formula, symmetry, system, theory, result
amorphous As oxynitride with 27% N, -, -, an ML model of a learned potential, ρ_mass 3.96 g cm⁻³
silver niobate (AgNbO3), "R-3, No. 148", "Ag vacancy diffusion, ion charge: 1, path: the easiest", ML-r2SCAN on a learned potential's paths, migration energy 0.36 eV